Learned estimates of DFT results for real and hypothetical materials.

compound & space group & system & method & remark & transition level above valence band (+1/0) [eV] \\
\hline
cubic ZnS & F4̄3m & Fe on the Zn site & ML-r2SCAN with HSE06 band edges & further charges may be stable & 1.0 \\